Approximate values: calculated results with some random noise added.

The value we adopt for the approximate r²SCAN free energy of segregation to grain boundaries of a solid solution of cadmium in tungsten at a temperature of 550 K is about -1.13 eV.
For Ga solute in hcp Co at 750 K, we find the approximate r²SCAN free energy of segregation to grain boundaries to be -0.12 eV.
Checked the approximate r²SCAN free energy of segregation to grain boundaries for a solid solution of indium in titanium at a temperature of 750 K and got -0.5 eV.
According to approximate r²SCAN, the free energy of segregation to grain boundaries for Y solute in hcp Co at 650 K equals about -1.66 eV.
For reference, the approximate r²SCAN free energy of segregation to grain boundaries for a solid solution of iron in tungsten at a temperature of 600 K is -1.0 eV.
We report the approximate r²SCAN free energy of segregation to grain boundaries for a solid solution of carbon in tungsten at a temperature of 700 K as about -2.8 eV.
The value we adopt for the approximate r²SCAN free energy of segregation to grain boundaries of a solid solution of bismuth in aluminum at a temperature of 700 K is about -1.0 eV.
The approximate r²SCAN functional places the free energy of segregation to grain boundaries for Sb in Cu at 600 K at -0.9 eV.
For a solid solution of technetium in titanium at a temperature of 850 K, the free energy of segregation to grain boundaries expected from approximate r²SCAN is -0.8 eV.
